Surrogate-model predictions

crystal  symmetry  case  method  result
HfO2  P21/c  0 state of the interstitial Ru atom, monoclinic  ML-HSE06  energy barrier for diffusion (excluding formation) 2.62 eV
4H-SiC  -  Be on C's site next to Na on Si's site  estimated HSE06  binding energy (positive if they attract) (Be_C(-2) + Na_Si(-1) → Be_C–Na_Si(-3)) 0.34 eV